Machine-learning estimates for possibly hypothetical materials

According to ML-r2SCAN meta-GGA, Pd4 Sb4 Zr3 (space group I-42m) has a conduction-band effective mass of 0.70 m0.